Estimates for ideal, clean interfaces

formula	theory	remark	work per unit area to separate the interface into two free surfaces [J/m²]
hexagonal Nb3Se4(10-10)/cubic TmAu(110)	ML-predicted r2SCAN+rVV10	-	2
hexagonal ZrNi3(0001)/MoSi2-type OsAl2(101)	ML-predicted r2SCAN+rVV10	this method failed a lab check: work of separation	4.13
fcc Co(110)/hexagonal Sc5Si3(10-10)	ML-predicted r2SCAN+rVV10	-	3.99
orthorhombic CsCuO(100)/trirutile MgTa2O6(101)	ML-predicted r2SCAN+rVV10	-	1.08
rhombohedral NdAlO3(10-14)/cubic AlP(110)	ML-predicted r2SCAN+rVV10	-	1.66
tetragonal Mo5Si3(101)/hexagonal Hf(0001)	ML-predicted r2SCAN+rVV10	-	4.47
orthorhombic LaRh(010)/ilmenite-type CaSnO3(0001)	ML-predicted r2SCAN+rVV10	this method failed a lab check: work of separation	1.11
Pm-3m VRh3(110) on Pm-3m PrHg(111)	ML-predicted r2SCAN+rVV10	-	3.57